Machine-learning estimates, not calculations

TbHg(111) grown on YB2(10-11) by ML-r2SCAN+rVV10 → interface separation energy 2.33 J/m2
Ti3Se4(10-10) grown on FeNi3(110) by ML-r2SCAN+rVV10 → interface separation energy 2.41 J/m2
NbRu(110) grown on CaCO3(0001) by ML-r2SCAN+rVV10 (remark: this method failed a lab check: work of separation) → interface separation energy 1.13 J/m2
P42/mnm MoO2(001) on I4/mmm Ba2PbO4(001) by ML-r2SCAN+rVV10 (remark: this method failed a lab check: work of separation) → interface separation energy 1.43 J/m2
Pbam Ru5Si3(110) on Pm-3m TiIr3(110) by ML-r2SCAN+rVV10 → interface separation energy 5.6 J/m2
I41/amd WB(001) on Fm-3m Pt(110) by ML-r2SCAN+rVV10 → interface separation energy 4.74 J/m2
cubic ZrO2(111) grown on PrCuS2(001) by ML-r2SCAN+rVV10 → interface separation energy 0.91 J/m2
V3Sb(100) grown on TiSi2(010) (Cmcm) by ML-r2SCAN+rVV10 → interface separation energy 4.21 J/m2
Nb3Te4(10-10) grown on BaMoO4(101) by ML-r2SCAN+rVV10 (remark: this method failed a lab check: work of separation) → interface separation energy 0.94 J/m2
Ti2InN(0001) grown on AlP(110) by ML-r2SCAN+rVV10 (remark: this method failed a lab check: work of separation) → interface separation energy 3.06 J/m2
HfB2(10-11) grown on ZnSnSb2(110) by ML-r2SCAN+rVV10 (remark: this method failed a lab check: work of separation) → interface separation energy 1.65 J/m2
SrPd2(111) grown on ScPt3(100) by ML-r2SCAN+rVV10 → interface separation energy 2.7 J/m2
SiC(110) (F-43m) grown on NdPO4(010) by ML-r2SCAN+rVV10 → interface separation energy 1.14 J/m2
BaZrO3(110) grown on Sc2Te3(001) by ML-r2SCAN+rVV10 → interface separation energy 1.47 J/m2
Pnma ZrGe(110) on Fd-3m TiW(110) [bcc (110)] by ML-r2SCAN+rVV10 → interface separation energy 3.35 J/m2
LaZn(100) grown on Tc(10-10) by ML-r2SCAN+rVV10 → interface separation energy 3.54 J/m2